According to ML-r2SCAN+rVV10, the (010) facet of BaSr2Ta2Se8 (barium strontium tantalum selenide) (P-1) has a predicted surface band gap of 1.59 eV. According to ML-r2SCAN, a TlCoO2(OH)2(001) slab (Cm) has a predicted surface band gap of 0.90 eV. According to ML-r2SCAN+U, the (010) facet of ScVO4 (scandium orthovanadate) (Cmcm) has a predicted surface band gap of 3.13 eV. At the ML-r2SCAN level, a Sr2Ge3O8(11-1) slab (C2/m) shows a predicted surface band gap of 3.48 eV. According to ML-r2SCAN, the (10-11) facet of Bi6NpO12 (bismuth neptunium oxide) (R-3) has a predicted surface band gap of 2.00 eV. At the ML-r2SCAN+rVV10 level, the (10-11) surface of SnS2 (P-3m1) shows a predicted surface band gap of 1.51 eV. According to ML-r2SCAN+U, a Sr6BiFe(BO3)6(31-42) slab (R-3) has a predicted surface band gap of 1.21 eV. At the ML-r2SCAN level, a SrAg2(CO3)2(01-18) slab (R-3) shows a predicted surface band gap of 1.67 eV. According to ML-r2SCAN, the (-111) facet of Ca3Be4CdSe8 (calcium beryllium cadmium selenide) (P-1) has a predicted surface band gap of 2.65 eV. According to ML-r2SCAN, the (010) facet of SrSO3 (strontium sulphite) (P2_1/m) has a predicted surface band gap of 4.69 eV. At the ML-r2SCAN+rVV10 level, a Cu2BeGeTe2Se2(10-10) slab (P6_3) shows a predicted surface band gap of 0.18 eV. According to ML-r2SCAN, a γII-lithium iron orthosilicate(100) slab has a predicted surface band gap of 2.73 eV. At the ML-r2SCAN level, a KHgPt2Br2NO7(010) slab (P-1) shows a predicted surface band gap of 1.67 eV. According to ML-r2SCAN+rVV10, the (10-1) facet of Bi3InS6 (bismuth indium sulfide) (P2_1/m) has a predicted surface band gap of 1.23 eV. At the ML-r2SCAN level, the (110) surface of NiO (Fm-3m) shows a predicted surface band gap of 1.65 eV. At the ML-r2SCAN+U level, the (11-23) facet of FeGaF6 (iron gallium fluoride) (R-3) shows a predicted surface band gap of 2.53 eV.